Surrogate-model predictions for known or invented materials (not first-principles results):

When triclinic FeNaO10RbSi4 in P-1, no. 2 is calculated with ML-r2SCAN+U and HSE06, the static relative permittivity is 6.16.
When tetragonal Bi2NiO4 in P4/ncc, no. 130 is calculated with ML-r2SCAN+U and HSE06, the static relative permittivity is 21.3.
We ran ML-r2SCAN meta-GGA on 6H-Ba4O9Ta2 in P63/m, no. 176 and found that its static relative permittivity is 15.9.
We ran ML-r2SCAN meta-GGA on rhombohedral barium sulfite (BaSO3) in R3m, no. 160 and found that its static relative permittivity is 9.8.
We ran ML-r2SCAN and r2SCAN+rVV10 on TaSn7Mo7O28F19 in P-1 and found that its static relative permittivity is 9.5.
When tetragonal Ba3O5Zr in P4/ncc, no. 130 is calculated with ML-r2SCAN meta-GGA, the static relative permittivity is 22.0.
When Al2HgSnSe3S in Cm is calculated with ML-r2SCAN meta-GGA, the static relative permittivity is 15.7.
When Fe11O16 in Cc is calculated with ML-r2SCAN+U and HSE06, the static relative permittivity is 20.7.